For VCoN3: ML-estimated indentation hardness ≈ 11.1 GPa
ML-estimated modulus of compression [CaYbHf4N7] = 187 GPa
We take the ML-estimated volume per atom of NiPH6NO5 (space group Pmn21) to be 8.3 Å³.
Input parameters for Dy3GaMnS7 (space group P63, no. 173): ML-estimated in-plane lattice constant = 9.84 ångströms
As discussed, the ML-estimated elastic stiffness constant C12 of MnNi5Zn3 is 96 GPa.
The ML-estimated band gap energy of In0.25Ni0.75SbO4 is usually quoted as 2.93 eV.
ML-estimated phononic thermal conductivity (LiGa(SnSe3)2): 1.45 W/m·K
In1.7Cu0.2Se2.8 (RT): ML-estimated fundamental gap = 1.22 eV
Specification: ML-estimated volume per atom of NaGaSnTe4 (I-4, no. 82), 33.9 Å³ per atom
Likewise, SiB11H15C3.8Zr0.2Br6 possesses an ML-estimated band gap energy of 3.76 eV.
Re: ML-estimated Debye characteristic temperature of Ce6Si4Pd7
It's 220 kelvin.
At 300 K, ordered Al0.125Ga0.875P has an ML-estimated Debye temperature of 430 kelvins.